Calculated results with some random noise added

Formula; Case; Functional; Remark; Trap level E_t − E_v (-4/-6) [eV]
baddeleyite-type hafnium dioxide; defect pair of a N interstitial and a N interstitial (Nᵢ–Nᵢ); approximate HSE; "the host may rearrange around N_i–N_i(-4); N_i–N_i(-4) may not be converged; N_i–N_i(-6) can rearrange into a lower defect; N_i–N_i(-6) is lower with its parts further apart; the host may rearrange around N_i–N_i(-6); N_i–N_i(-6) may not be converged"; 5.06